A fitted model's guesses for real and hypothetical materials (not first-principles results).

With ML-DFT-r2SCAN, we obtain for Ga18GdB5N24 in No. 1 (remark: without LO-TO splitting) a highest phonon wavenumber at q = 0 (without LO–TO splitting) of 999 cm⁻¹.